All results below come from a machine-learned surrogate that estimates what the named method would give; none is a calculation or measurement. Some random noise has been added.

The predicted bulk-to-interface transfer energy (dopant energy at the best interface site minus that in the semiconductor) for interstitial Na at the interface between Mg (hcp) and Si(111) (remark: an idealized interface), using ML-DFT-r2SCAN, is -0.75 eV.
With exchange and correlation described by ML-r2SCAN+rVV10, the interfacial work of separation for a layer of Au(111) on a substrate of rutile-type RuO2(110) with O at a dose of 1.0e15 cm^-2 sandwiched between them (remark: this method has passed no lab check, and failed one on pairs that react) is 1.1 J m-2.
Based on ML-DFT-HSE06, the association energy (positive = bound) for neutral pair from neutral constituents for In on Si's site next to Mn on Si's site in diamond cubic Si (Fd-3m) is estimated at about 0.0 eV.
The ML-DFT-r2SCAN result for the dopant segregation energy (best interface site relative to the semiconductor interior, negative if the interface is preferred) of the Ta_i defect at the Si(001) face beneath a layer of HfN (remark: an idealized interface) is -2.51 eV.
For reference, the ML-DFT-r2SCAN separation energy per unit area (after relaxation, impurity kept on the side that minimizes the energy) for K2NiF4-type Sr2TiO4(001) coated with CuZn(110), with 1.2e15 atoms/cm² of S at the boundary (remark: not checked against measurements) is about 0.51 J m-2.
Based on ML-DFT-r2SCAN, the dopant segregation energy (best interface site relative to the semiconductor interior, negative if the interface is preferred) for the Ag interstitial at the boundary between Si(001) and a film of ScZn (remark: an idealized interface) is estimated at about -2.9 eV.
The binding energy (positive = bound) for neutral pair from neutral constituents for a P dopant on an O site paired with an Au interstitial defect in monoclinic ZrO2 (P21/c), according to ML-DFT-HSE06, is about 1.9 eV.
In the case of the Cr-Fe pair ($\mathrm{Cr_{i}}$–$\mathrm{Fe_{La}}$) in hexagonal La$_2$O$_3$, the binding energy (neutral pair from neutral constituents, > 0 is attractive) from ML-DFT-HSE06 is about 3.44 eV.
For reference, the ML-DFT-HSE06 binding energy Eb (> 0 is attractive) for neutral defects for a pair made of arsenic incorporated on the oxygen sublattice and interstitial carbon (As_O–C_i) in alpha-quartz silicon dioxide is about 2.7 eV.
We consider the P_Si–Br_Si pair in zinc-blende Si₀.₅Ge₀.₅ (F-43m, alloy in an ordered configuration), for which the ML-DFT-HSE06 binding energy (positive if they attract) (between neutral defects) is 0.4 eV.
Turning to the Nb3In/Si(111) heterointerface hosting the As-on-Si substitution (remark: an idealized interface), the ML-DFT-r2SCAN energy of segregation (dopant at the optimal interface site minus dopant in the semiconductor) amounts to about -1.0 eV.
According to ML-DFT-r2SCAN, the interfacial segregation energy for the HfB2/Si(001) interface with an interstitial vanadium atom (remark: an idealized interface) equals -1.96 eV.
Entry for In(101)/rutile-type MgF2(110) with B at a dose of 1.0e15 cm^-2 between film and substrate (remark: this method failed a lab check: a work of adhesion's change between two substrates): ML-r2SCAN+rVV10 relaxed separation energy per unit area = 0.51 J m-2.
The short answer is that the ML-r2SCAN+rVV10 work of adhesion (energy per area to part the interface into relaxed surfaces, leaving the impurity where the energy is lower) for molybdenum disilicide-type WSi2(101) covered first with C at 12.3 atoms per nm² and then with W(110) (remark: this method has passed no lab check, and failed one on pairs that react) is about 2.8 J m-2.
In the case of one H atom in an interstitial position held at the vacancy-centred S3V cluster in α-germanium, the incremental binding energy (separate cluster and interstitial minus the combined complex, all neutral) from ML-DFT-HSE06 is 2.1 eV.
With the ML-DFT-HSE06 functional, the binding energy Eb (neutral defects, energy released on pairing) for As at the Se position neighboring C at the W position in 2H-tungsten diselenide works out to 0.7 eV.
What does ML-DFT-r2SCAN give for the best-site segregation energy (interface minus semiconductor interior) of the Ta interstitial at the interface of Ge(001) with an overlayer of PdCu (relaxed from COD 9008813) (remark: an idealized interface)? about -2.7 eV.
ML-DFT-HSE06 total neutral-cluster binding energy for a vacancy whose nearest neighbours include two Ga and one Sn in diamond cubic Si (Fd-3m): 3.7 eV.
